Learned estimates of DFT results (not calculations)

At the ML-r2SCAN meta-GGA level, a crystalline CrTa gate on amorphous ZrO2 (remark: a learned potential made the glass) shows a unrelaxed work of separation of 3.71 J/m². At the ML-HSE06 hybrid DFT level, NiMnWO6 in #102 shows a predicted band gap of 2.25 eV. According to ML-r2SCAN meta-GGA, Be in Cu at 650 K has a free energy of segregation to grain boundaries of -0.40 eV. According to ML-r²SCAN+rVV10, CrB6O12 in #148 has a predicted band gap of 1.43 eV.